Surrogate-model predictions for possibly hypothetical materials (not simulated directly):

CaHCl bilayer
functional: ML-r2SCAN+rVV10
remark: this method failed a lab check
ideal work of separation: 0.363 J/m^2

Fe11Ni4Zn9 in Cmmm
functional: ML-DFT (r2SCAN)
plasma frequency: 4.63 eV